Approximate values: calculated results with some random noise added.

[approximate r2SCAN+rVV10 with HSE06 band edges] The hole barrier from CdSnAs2 into Al2O3 for I-42d CdSnAs2(101) on C2/m Al2O3(100) is 3.3 eV.
Modelling P4_32_12 Y2Ge2O7(100) on P6_3/mmc SrIn2P2(0001) with approximate r2SCAN+rVV10 with HSE06 band edges, one finds that the hole barrier from Y2Ge2O7 into SrIn2P2 is about -4.5 eV.
For reference, the approximate r2SCAN+rVV10 with HSE06 band edges hole barrier from SrBiO3 into GeO2 for P2_1/c SrBiO3(10-1) on P4_2/mnm GeO2(110) is about 1.8 eV.
The hole barrier from HfZrO4 into Nb2O5 for P2_1 HfZrO4(10-2) [ferroelectric hafnia (210)] on C2/c Nb2O5(100), according to approximate r2SCAN+rVV10 with HSE06 band edges, is 0.3 eV.
The approximate r2SCAN+rVV10 with HSE06 band edges number for the hole barrier from AlInAs2 into ZnGa2O4 of P-4m2 AlInAs2(112) [zincblende (110)] on Fd-3m ZnGa2O4(110) is about 2.9 eV.
Entry for C2/m SrBi2O4(100) on Fm-3m MgS(100): approximate r2SCAN+rVV10 with HSE06 band edges hole barrier from SrBi2O4 into MgS = -0.5 eV.
Our approximate r2SCAN+rVV10 with HSE06 band edges estimate of the hole barrier from AgAlS2 into HfSiO4 for I-42d AgAlS2(110) on I41/amd HfSiO4(101) is 2.6 eV.
For I4_1/amd BaCu2O2(100) on P6_3mc GaN(11-20), the approximate r2SCAN+rVV10 with HSE06 band edges hole barrier from BaCu2O2 into GaN is 0.13 eV.
The predicted hole barrier from PrOI into CaGeN2 for P4/nmm PrOI(001) on I-42d CaGeN2(100) (remark: 4f levels left out), using approximate r2SCAN+rVV10 with HSE06 band edges, is about -2.31 eV.
This section concerns C2/c Ta2O5(100) on P6_3/mmc MoSe2(0001), whose hole barrier from Ta2O5 into MoSe2 in approximate r2SCAN+rVV10 with HSE06 band edges is about -3.17 eV.
When I4/mmm Li2CN2(213) on F-43m GaN(110) is treated with approximate r2SCAN+rVV10 with HSE06 band edges, the hole barrier from Li2CN2 into GaN is about -0.28 eV.
According to approximate r2SCAN+rVV10 with HSE06 band edges, the hole barrier from GaSb into BaTiO3 for F-43m GaSb(100) on Amm2 BaTiO3(100) equals 4.0 eV.
The hole barrier from Na3P into AgGaTe2 obtained with approximate r2SCAN+rVV10 with HSE06 band edges for P6_3/mmc Na3P(10-11) on I-42d AgGaTe2(103) is about 0.39 eV.
In the case of P4/nmm BaHBr(101) on F-43m ZnSe(110), the hole barrier from BaHBr into ZnSe from approximate r2SCAN+rVV10 with HSE06 band edges is about -0.8 eV.
